compound	space group	case	functional	remark	result
WSn$_{7}$O$_{16}$	Immm, no. 71	neutral O vacancy, μ_O at the O-rich limit	ML-r2SCAN meta-GGA	-	total moment difference (final − initial) 0.00 μ_B
Ba$_{2}$Pd$_{5}$Ge$_{4}$	Cmce, no. 64	-	ML-r2SCAN meta-GGA	-	imaginary part of the interband dielectric function at 5 eV 6.40
Cs$_{2}$Bi$_{2}$ZnSe$_{5}$	Pnma, no. 62	-	ML-r2SCAN shifted to the HSE06 gap+SOC	-	double refraction for 589 nm light 0.68
Zn$_{3}$O(SeO$_{4}$)$_{2}$	P2$_{1}$/m, no. 11	O interstitial	ML-DD-RSH-CAM	further charges may be stable	(+1/0) thermodynamic transition level below the conduction band edge 3.90 eV
Al$_{24}$Zn$_{5}$Sn$_{3}$Pt$_{2}$	P4/mmm, no. 123	-	ML-r2SCAN meta-GGA	-	max. plasma freq. 6.55 eV
SbTlH$_{2}$Cl$_{4}$	I422, no. 97	-	ML-r2SCAN shifted to the HSE06 gap+SOC	-	double refraction for 589 nm light 0.083
RbTmS$_{2}$	R$\bar{3}$m, no. 166	at T = 300 K	ML-r2SCAN meta-GGA	-	median lifetime of heat-carrying phonons 13.0 ps
Mg$_{6}$Al$_{19}$Pt$_{5}$Au$_{4}$	R$\bar{3}$m, no. 166	-	ML-r2SCAN meta-GGA	-	lowest plasmon energy ħω_pl 16.2 eV
Ti2OBr4	Pmmn	-	ML-r2SCAN+U+rVV10	-	estimated direct band gap 1.73 eV
Hf$_{3}$Cu$_{7}$Ge$_{3}$P	Cccm, no. 66	-	ML-r2SCAN meta-GGA	-	opaque-surface solar absorptance α$_{sol}$ 46.1 %
Sc$_{4}$Tl$_{2}$Si$_{2}$B$_{4}$Pd$_{2}$O$_{19}$	P$\bar{1}$, no. 2	-	ML-r2SCAN meta-GGA	-	hole polaron binding energy 321 meV
LaNi$_{2}$Al$_{10}$	Cmcm, no. 63	-	ML-r2SCAN meta-GGA	-	formation energy per atom including spin-orbit coupling -0.35 eV/atom
La$_{17}$Al$_{3}$In$_{3}$Ag$_{4}$Pt$_{6}$	P2$_{1}$, no. 4	-	ML-r2SCAN meta-GGA	-	σ$_{abs}$/V for a small spherical nanoparticle in water at λ = 400–700 nm 22.1 μm²/μm³
VZn3Ag3P2O12	P21212	-	ML-r2SCAN meta-GGA	-	Θ$_{D}$ 326 K
La$_{3}$AgIn	Cmcm, no. 63	-	ML-r2SCAN meta-GGA	-	reflectance (λ = 450 nm) 57.8 %
CaAu$_{5}$Si$_{2}$	Immm, no. 71	-	ML-r2SCAN meta-GGA	-	real permittivity ε′ at 633 nm -6.5